# Properties predicted by machine learning for known or invented materials

formula, space group, method, lowest photon energy with direct absorption coefficient α_dir ≥ 10 μm⁻¹ [eV]
GaHgS₂, "P-4m2, no. 115", ML-r2SCAN shifted to the HSE06 gap, 2.5
InAgMgF6, P42nm, ML-r2SCAN shifted to the HSE06 gap, 6.9